Surrogate-model predictions

Ir (111)/AlTaO4 (010) by ML-estimated r2SCAN+rVV10 (remark: this method failed a lab check: work of separation) → separation work 1.42 J/m2
Sc2C (0001)/CoGa (111) by ML-estimated r2SCAN+rVV10 → separation work 3.44 J/m2
HoTe (100)/Mg (10-10) by ML-estimated r2SCAN+rVV10 → separation work 0.97 J/m2
β-YF3-type YF3 (111)–Nb (110) interface by ML-estimated r2SCAN+rVV10 (remark: this method failed a lab check: a work of adhesion's change between two substrates) → ideal work of separation (W_sep) 0.95 J/m2
R-3m Y2C(0001) on F-43m ZnTe(110) by ML-estimated r2SCAN+rVV10 (remark: this method failed a lab check: work of separation) → separation work 1.67 J/m2
Bi (01-12)/PtCoO2 (0001) by ML-estimated r2SCAN+rVV10 → separation work 3.7 J/m2
Ta (110)/PdSb2 (111) by ML-estimated r2SCAN+rVV10 → separation work 3.15 J/m2
P21/c MoO2(100) on Pnnm PtGe2(010) by ML-estimated r2SCAN+rVV10 → separation work 1.16 J/m2